- Dy/AlGaSb₂(001) interface: ML-r2SCAN meta-GGA interface energy -2.32 J m-2
- IrO2 on AlGaN2(000-1): ML-r2SCAN meta-GGA interface energy -2.65 J m-2